{"compound": "MgEr contact on Ga2AsP (110)", "method": "ML-r2SCAN with HSE06 band edges", "remark": "this method failed a lab check; 4f levels left out", "n-type SBH [eV]": 1.0}
{"compound": "VPt2 on Ge(111)", "method": "ML-r2SCAN with HSE06 band edges", "remark": "this method failed a lab check", "n-type SBH [eV]": 0.7}
{"compound": "RhTe contact on ZnO (0001)", "method": "ML-r2SCAN with HSE06 band edges", "remark": "this method failed a lab check", "n-type SBH [eV]": -0.7}
{"compound": "LuSi on GaSb(001)", "method": "ML-r2SCAN with HSE06 band edges", "remark": "this method failed a lab check", "n-type SBH [eV]": 0.2}
{"compound": "ScIr on ZnO(10-10)", "method": "ML-r2SCAN with HSE06 band edges", "remark": "this method failed a lab check", "n-type SBH [eV]": -0.2}
{"compound": "VNi2 contact on diamond (001)", "method": "ML-r2SCAN with HSE06 band edges", "remark": "this method failed a lab check", "n-type SBH [eV]": 4.1}
{"compound": "V2B3 contact on c-BN (110)", "method": "ML-r2SCAN with HSE06 band edges", "remark": "this method failed a lab check", "n-type SBH [eV]": 3.1}
{"compound": "TiZn2 contact on Ge (110)", "method": "ML-r2SCAN with HSE06 band edges", "remark": "this method failed a lab check", "n-type SBH [eV]": 0.5}
{"compound": "PtTe on 3C-SiC(001)", "method": "ML-r2SCAN with HSE06 band edges", "remark": "this method failed a lab check", "n-type SBH [eV]": 0.5}
{"compound": "IrSn2 contact on GaN (10-10)", "method": "ML-r2SCAN with HSE06 band edges", "remark": "this method failed a lab check", "n-type SBH [eV]": 1.3}
{"compound": "RhBi contact on ZnSe (001)", "method": "ML-r2SCAN with HSE06 band edges", "remark": "this method failed a lab check", "n-type SBH [eV]": 1.3}
{"compound": "RhSi contact on SiGe (001)", "method": "ML-r2SCAN with HSE06 band edges", "remark": "this method failed a lab check", "n-type SBH [eV]": 0.8}
{"compound": "Ta2B on AlN(10-10)", "method": "ML-r2SCAN with HSE06 band edges", "remark": "this method failed a lab check", "n-type SBH [eV]": 2.5}
{"compound": "Eu contact on α-Ga2O3 (11-20)", "method": "ML-r2SCAN with HSE06 band edges", "remark": "this method failed a lab check", "n-type SBH [eV]": 0.2}
{"compound": "MoIr contact on CdZnTe2 (110)", "method": "ML-r2SCAN with HSE06 band edges", "remark": "this method failed a lab check", "n-type SBH [eV]": 0.4}
{"compound": "PtZn contact on InAlAs2 (001)", "method": "ML-r2SCAN with HSE06 band edges", "remark": "this method failed a lab check", "n-type SBH [eV]": 0.6}
{"compound": "TaRh3 contact on InAlP2 (001)", "method": "ML-r2SCAN with HSE06 band edges", "remark": "this method failed a lab check", "n-type SBH [eV]": 1.1}
{"compound": "ZrB12 on ZnO(10-10)", "method": "ML-r2SCAN with HSE06 band edges", "remark": "this method failed a lab check", "n-type SBH [eV]": -0.3}
{"compound": "PtTe2 on GaN(000-1)", "method": "ML-r2SCAN with HSE06 band edges", "remark": "this method failed a lab check", "n-type SBH [eV]": 2.1}
{"compound": "TiAl on Ge(111)", "method": "ML-r2SCAN with HSE06 band edges", "remark": "this method failed a lab check", "n-type SBH [eV]": 0.5}
{"compound": "NbSn2 contact on O-terminated diamond (111)", "method": "ML-r2SCAN with HSE06 band edges", "remark": "this method failed a lab check", "n-type SBH [eV]": 4.0}
{"compound": "YPt3 on AlGaSb2(110)", "method": "ML-r2SCAN with HSE06 band edges", "remark": "this method failed a lab check", "n-type SBH [eV]": 0.5}
{"compound": "Sn contact on N-terminated diamond (001)", "method": "ML-r2SCAN with HSE06 band edges", "remark": "this method failed a lab check", "n-type SBH [eV]": 3.4}
{"compound": "Rh3Se8 contact on GaN (10-10)", "method": "ML-r2SCAN with HSE06 band edges", "remark": "this method failed a lab check", "n-type SBH [eV]": 1.4}